Formula  Method  Remark  Predicted band gap energy by the Tauc method [eV]
amorphous 70.1HfO₂·14.3Y₂O₃·9.7Nb₂O₅·5.8La₂O₃  ML-r²SCAN with HSE06's shift  a learned potential made the glass; this method failed a lab check  4.6
amorphous Ge₁₂P₃₄Te₅₄  ML-r²SCAN with HSE06's shift  a learned potential made the glass; this method failed a lab check  0.6
amorphous 98MgO·2Bi₂O₃  ML-r²SCAN with HSE06's shift  a learned potential made the glass; this method failed a lab check  3.7
amorphous 48Ta₂O₅·33Ga₂O₃·19Al₂O₃  ML-r²SCAN with HSE06's shift  a learned potential made the glass; this method failed a lab check  4.9
amorphous Hf₀.₅₁Sn₀.₃₁Y₀.₁₂Si₀.₀₆O₁.₀₇₃N₀.₅₇₈  ML-r²SCAN with HSE06's shift  a learned potential made the glass; this method failed a lab check  3.1
amorphous (HfO₂)₀.₈₆(SiO₂)₀.₁₄  ML-r²SCAN with HSE06's shift  a learned potential made the glass; this method failed a lab check  5.6
amorphous Ge₂₀Te₃₃Se₄₇  ML-r²SCAN with HSE06's shift  a learned potential made the glass; this method failed a lab check  1.1
amorphous Sb₃₈P₈Te₂₅S₂₉  ML-r²SCAN with HSE06's shift  a learned potential made the glass; this method failed a lab check  0.9
amorphous 33.6Al₂O₃·30.3Ta₂O₅·36.1HfO₂  ML-r²SCAN with HSE06's shift  a learned potential made the glass; this method failed a lab check  4.9
amorphous 52.6SnO₂·30.9SiO₂·13.4HfO₂·3.1Ta₂O₅  ML-r²SCAN with HSE06's shift  a learned potential made the glass; this method failed a lab check  3.6
amorphous Hf77Zr12Si11 oxide  ML-r²SCAN with HSE06's shift  a learned potential made the glass; this method failed a lab check  5.5
amorphous Ge56Zn27W12Al5 oxide  ML-r²SCAN with HSE06's shift  a learned potential made the glass; this method failed a lab check  4.3